Output of a DFT surrogate for materials that may not exist.

Crystal & Space group & System & Functional & Remark & Result \\
\hline
amorphous Ge51Sb19Se20Te10 & - & - & ML-r2SCAN+rVV10 & a learned potential made the glass & material density 5.3 g/cm³ \\
SrNb2O6(010) (P21/c)/Rb2SnCl6(110) (Fm-3m) heterointerface & - & - & ML-r2SCAN+rVV10 with HSE06 band edges & - & VBO (SrNb2O6 relative to Rb2SnCl6) 0.8 eV \\
Si(001) covered by ZrB2, with Sb segregated at the interface & - & - & ML-DFT-r2SCAN & - & areal energy density of the interface 2.0 J/m² \\
a-Ag24S23Te53 & - & - & ML-r2SCAN+rVV10 & a learned potential made the glass & energy of formation from the elements 0.1 eV/atom \\
monoclinic La5AlPo4 & C2/m & - & ML-r2SCAN+rVV10 & - & formation energy -1.3 eV/atom \\
Fm-3m Al(111) on Pbcn MgNb2O6(010), fit 3 & - & - & ML-r2SCAN+rVV10 with HSE06 band edges & this method failed a lab check & Schottky barrier Φ_n 0.7 eV \\
monoclinic BiIn3S4 & Cc & Te in an interstitial position & an ML model of the study of a defect (r2SCAN+rVV10, against HSE06's band edges) & further charges may be stable & E_form (mid-gap Fermi level, growth conditions favoring the defect) 1.3 eV \\
tetragonal CaPd8In4 & I4/mmm & - & ML-DFT-r2SCAN & - & plasma energy ħω_p 4.7 eV \\
a-Ga43P13Sb9Te35 & - & - & ML-DFT-r2SCAN & a learned potential made the glass & total dielectric constant (electronic + ionic) 20 \\
NaCa3Zr4Zn8 & R-3m & - & ML-DFT-PBEsol & - & intrinsic resistivity at 300 K 55 μΩ cm \\
stack of two Nb2CuS4 monolayers & - & - & ML-r2SCAN+rVV10 & this method failed a lab check & interlayer separation energy 0.40 J/m² \\
InP/Al0.5625Ga0.4375As on In0.25Ga0.75As(001) & - & - & ML-HSE06 + spin-orbit coupling & this method failed a lab check & VBO (InP relative to Al0.5625Ga0.4375As) -0.1 eV \\
triclinic Dy2Y2Pa2Te4O19 & P-1 & - & ML-DFT-r2SCAN & - & effective mass (holes) 2.8 m_e \\
rhombohedral Sb & R-3m & dilute Bi impurity & ML-r2SCAN+rVV10 & - & dissolution energy from the elemental solute 0.2 eV \\
orthorhombic YLaO3 & Ibca & Cl dopant on an O site & ML-DFT-HSE06 & further charges may be stable & (0/-1) defect level above the top of the valence band 5.0 eV \\
triclinic NaCoMnO4 & P1 & - & ML-DFT-r2SCAN & - & predicted energy gap 1.4 eV \\
monoclinic RbSb2 & C2/m & Ge dopant on a Sb site, Δμ at the growth limit of lowest defect ΔH_f & ML-r2SCAN+rVV10 with HSE06 band edges & further charges may be stable & energy of defect formation with the Fermi level at the gap centre 0.2 eV \\
orthorhombic Ge2Si & Pmma & - & ML-r2SCANh & without LO-TO splitting & highest optical phonon frequency at Γ 442 cm^-1 \\
monoclinic CuGeO3 & P21/c & neutral vacant O site, O-rich conditions & ML-DFT-r2SCAN & - & defect formation enthalpy ΔH_f 3.5 eV \\
monoclinic Ag2SiS3 & C2/c & H in an interstitial position, Δμ at the growth limit of lowest defect ΔH_f & ML-r2SCAN with HSE06 band edges & further charges may be stable & energy of defect formation with the Fermi level at the gap centre 1.5 eV \\
rhombohedral Ca9Co5Br16 & R-3m & - & ML-DFT-r2SCAN & - & rigidity modulus 10 GPa \\
orthorhombic Cs2Mg3S4 & Ibam & (130)-oriented surface & ML-r2SCAN+rVV10 & - & ionization potential (IP) 4.5 eV \\
tetragonal Zr2C3 & P-4m2 & neutral vacant C site, C-rich conditions & ML-DFT-r2SCAN & - & defect formation enthalpy ΔH_f -0.1 eV \\
NbRu & Cmmm & - & ML-DFT-r2SCAN & - & B_0 246 GPa \\